Machine-learning estimates, not calculations

wurtzite AlN (P63mc), Ge_Al-Mn_Al complex by surrogate HSE06 -> pair binding energy for a Fermi level at the conduction band's bottom -0.16 eV
diamond cubic Si (Fd-3m), P occupying one Si site as a nearest neighbour of substitutional Ga on the Si site by ML-predicted HSE06 -> complex binding energy, Ga_Si(-1) + P_Si(+1) → Ga_Si–P_Si(0) 0.78 eV
α-quartz SiO2 (P3221), Al atom occupying a Si site next to a Li atom occupying a Si site by ML-predicted HSE06 -> energy lowering upon pairing, Al_Si(-1) + Li_Si(+1) → Al_Si–Li_Si(0) 1.9 eV
zinc-blende GaAs, F on As's site next to Te on As's site by estimated HSE06 -> binding energy (positive if they attract) (between neutral defects) 0.59 eV
baddeleyite (ZrO2), Al on Zr's site next to P on Zr's site by estimated HSE06 -> binding energy of the -2 complex 0.28 eV
C (Fd-3m), complex of Cl replacing a C atom and a F atom at an interstitial site by ML-predicted HSE06 -> binding energy (attraction positive) for Cl_C(+3) + F_i(-1) → Cl_C–F_i(+2) 4.27 eV
4H-SiC (P63mc), titanium in place of one silicon atom paired with a chromium interstitial by ML-HSE06 -> pair binding energy for a Fermi level at mid-gap 0.71 eV
beta-Ga2O3 (C2/m), W occupying one Ga site and one In atom in place of a host Ga atom side by side by surrogate HSE06 -> binding energy associated with In_Ga(0) + W_Ga(0) → In_Ga–W_Ga(0) -0.01 eV
wurtzite ZnO (P63mc), Ge_Zn substitutional defect next to the Zn interstitial by estimated HSE06 -> binding energy of the pair in charge state +4 -1.79 eV
bulk 2H-MoS2, single H interstitial with Y substituting for Mo as its nearest neighbour by ML-HSE06 -> pair binding energy at total charge 0 0.86 eV
α-Al2O3, As_Al substitutional defect paired with an extra Li atom between lattice sites at nearest-neighbour distance by estimated HSE06 -> binding energy (positive if they attract) (As_Al(-2) + Li_i(0) → As_Al–Li_i(-2)) 2.16 eV
rutile SnO2, F on O's site next to Zr on Sn's site by ML-estimated HSE06 -> binding energy of the neutral pair 0.18 eV
α-quartz GeO2 (P3121), Mn_Ge-F_i complex by ML-HSE06 -> binding energy (positive if they attract) (Fermi level at the host's own trapped hole's level) -0.15 eV
Cu2O (Pn-3m), F_O substitution beside an Ag atom occupying a Cu site by ML-estimated HSE06 -> complex binding energy for total charge +1 0.22 eV
h-BN (P63/mmc), substitutional Mg on the B site paired with Ta substituting for B at nearest-neighbour distance by ML-estimated HSE06 -> binding energy of the pair in charge state 0 1.74 eV
alpha-GaN, 1NN complex of one Ga atom in an interstitial position with Re occupying one Ga site by ML-predicted HSE06 -> binding energy (positive if they attract) (Re_Ga(0) + Ga_i(+1) → Re_Ga–Ga_i(+1)) 2.18 eV